BaCa7Zr7MnAg14S30 in I222, no. 23
functional: ML-r2SCAN+rVV10 and r2SCAN
vibrational frequency with the highest IR intensity: 232 cm⁻¹

Sr3BCNBr2 in Pnma
functional: ML-r2SCAN
vibrational frequency with the highest IR intensity: 1467 cm⁻¹

BaTiSn3O9 in P-6c2, no. 188
functional: ML-r2SCAN
vibrational frequency with the highest IR intensity: 431 cm⁻¹

Na5V(CN)8 in I-4, no. 82
functional: ML-r2SCAN
vibrational frequency with the highest IR intensity: 2192 cm⁻¹

Hf7PbO16 in P-1, no. 2
functional: ML-r2SCAN
vibrational frequency with the highest IR intensity: 351 cm⁻¹

SrTiZnSi4O12 in P-6c2, no. 188
functional: ML-r2SCAN
vibrational frequency with the highest IR intensity: 914 cm⁻¹

CaMgO2 in Pmmn
functional: ML-r2SCAN
vibrational frequency with the highest IR intensity: 297 cm⁻¹

Ga2SrO4 in C2/m, no. 12
functional: ML-r2SCAN
vibrational frequency with the highest IR intensity: 553 cm⁻¹

NaMoP3WS12 in C2, no. 5
functional: ML-r2SCAN+U and HSE06
vibrational frequency with the highest IR intensity: 552 cm⁻¹

Ba2Hf3S8 in C2/m, no. 12
functional: ML-r2SCAN+rVV10 and r2SCAN
vibrational frequency with the highest IR intensity: 167 cm⁻¹

Cs2TlAs3H6O9 in Pna21, no. 33
functional: ML-r2SCAN
vibrational frequency with the highest IR intensity: 2584 cm⁻¹

Ca4I2NO in C2/c, no. 15
functional: ML-r2SCAN+rVV10 and r2SCAN
vibrational frequency with the highest IR intensity: 324 cm⁻¹